Approximate values: calculated results with some random noise added.

What does approximate PBE0 give for the transition level above valence band (0/-1) of a La–Zr defect pair (La(Al)–Zr(Al)) in alpha-Al2O3? about 7.77 eV.
For reference, the approximate r2SCAN shift of the band offsets (AlAs less GaAs) for substitutional In on the Al or Ga site at the AlAs/GaAs(001) heterointerface (0.78×10¹⁴ per cm²) is about 0.0 eV.
Approximate r2SCAN+rVV10 predicts the unrelaxed work of separation for the 1L-h-BN/ruthenium(11-20) interface to be 1.57 J/m².
Applied to magnesium dititanate (001) on a lithium cobalt oxide (0001) substrate, approximate r2SCAN+rVV10 with HSE06 band edges gives the valence offset (film less substrate) as about -1.7 eV.
For HfSSe/PtTeS bilayer, the approximate r2SCAN+rVV10 with HSE06 band edges electron barrier from the lower sheet into the upper is about 0.1 eV.
In this work, the valence offset (film less substrate) for silica(100) [P4_12_12] on a gallium arsenide (110) substrate at the approximate r2SCAN+rVV10 with HSE06 band edges level is about -3.8 eV.
Approximate HSE06 puts the metastable transition level above valence band (-1/-2) for an Al–As defect pair (Al(Si)–As(Si)) in quartz (SiO2) (P3_221) at 5.5 eV.
The approximate HSE06 prediction for the binding energy (positive if they attract) (N_O(0) + v_Al(-2) → N_O–v_Al(-2)) of a N–vacancy defect pair (N(O)–V(Al)) in theta-Al2O3 (C2/m) (remark: N_O–v_Al can rearrange into a lower defect) is 1.29 eV.
If you need the partition energy (inside Al0.25Ga0.75N less inside GaN) for substitutional Sc on the Al or Ga site at the Al0.25Ga0.75N/GaN(0001) heterointerface (2.85×10¹⁴ per cm²), approximate r2SCAN gives about -0.05 eV.
The segregation energy per defect obtained with approximate HSE06 (Ansatz, on a learned potential's structure, coarse mesh) for a Σ19(331) grain boundary in Rh with F for its roomy atom is about -2.53 eV.
The approximate r2SCAN value of the migration barrier (along [0 1 0]) for Mn(i) diffusion in ordered crystalline ZnGaInO4 (+2 charge state, unpaired electrons: 5) (remark: In r2SCAN a form with the displaced host atom further from the guest, or the host further rearranged, lies up to 0.4 eV below the lowest compact form) is about 0.64 eV.
Next is the Si–vacancy pair moving on the Hf sublattice in polar orthorhombic HfO2 (-4 charge state), where approximate r2SCAN puts the top of the highest hop in which the guest moves at about 3.50 eV.
With approximate HSE06, the binding energy (positive if they attract) (between neutral defects) for an As–B defect pair (As(Ga)–B(Ga)) in ZB GaAs is about 0.04 eV.
According to approximate r2SCAN+rVV10 with HSE06 band edges, the conduction offset (film less substrate) for RuAl2(001) on a germanium selenide (100) substrate equals about 0.2 eV.
Method: approximate r2SCAN; property: activation energy of diffusion; structure: Ag migration by the vacancy mechanism in Cu (Fm-3m, fcc, on Cu's site, paired with a vacancy of Cu); value: 1.84 eV.
